Machine-learning estimates, not calculations

Task: estimate the ML-HSE06 result for a nearest-neighbor pair of a titanium atom occupying a boron site and a nitrogen atom occupying a boron site in bulk hexagonal BN.
Answer: binding energy (positive if they attract) (N_B(-1) + Ti_B(-1) → N_B–Ti_B(-2)) 1.64 eV

Task: estimate the ML-predicted HSE06 result for a single S atom replacing Si and P substituting for Ge on neighbouring sites in zinc-blende SiGe (an ordered alloy).
Answer: binding energy at E_F = the conduction band's bottom 1 eV

Task: estimate the surrogate HSE06 result for an interstitial Fe atom immediately neighbouring Lu on the Zr sublattice in monoclinic ZrO2 (space group P21/c).
Answer: equilibrium binding energy at the host's own trapped hole's level 0.4 eV

Q: What does ML-predicted HSE06 give for one Be atom in place of a host Si atom paired with the Mg_Si substitutional defect at nearest-neighbour distance in Si2N2O (space group Cmc21)?
A: The binding energy, neutral complex from neutral partners is 1.86 eV.